Machine-learning estimates, not calculations

cubic C (carbon) in Fd-3m, #227, F–Fe complex (F(i)–Fe(i)) by ML-predicted HSE06 (remark: shallow levels aren't counted) → (0/-) level relative to the valence band maximum 4.8 eV
wurtzite ZnO in P63mc, Ge on Zn's site next to interstitial K by ML-estimated HSE06 (remark: shallow levels aren't counted) → (3+/2+) level relative to the valence band maximum 1.87 eV
monoclinic hafnium(IV) oxide, Y–Mn complex (Y(Hf)–Mn(i)) by ML-HSE06 (remark: shallow levels aren't counted) → (3+/2+) level relative to the valence band maximum 1.69 eV
BN in F-43m, interstitial C next to interstitial Cu by estimated HSE06 (remark: shallow levels aren't counted) → (3+/2+) level relative to the valence band maximum 0.08 eV
HfZrO4 in Pc, Al on Zr's site next to interstitial Cu, an ordered alloy by surrogate HSE06 (remark: shallow levels aren't counted) → (0/2-) level relative to the valence band maximum 5.08 eV
2H-moly disulfide in P63/mmc, #194, Mg–Ta complex (MgMo–TaMo) by surrogate HSE06 (remark: shallow levels aren't counted) → (3-/4-) level relative to the valence band maximum 1.38 eV
monoclinic InGaZnO4 (indium gallium zinc oxide) in P2/m, #10, Ca–Zn complex (CaIn–ZnO), ordered alloy structure by ML-HSE06 (remark: shallow levels aren't counted) → (4+/3+) level relative to the valence band maximum 0.21 eV
zincblende gallium monophosphide, Br–Sn complex (BrP–SnGa) by ML-estimated HSE06 (remark: shallow levels aren't counted) → (+/0) level relative to the valence band maximum 2.16 eV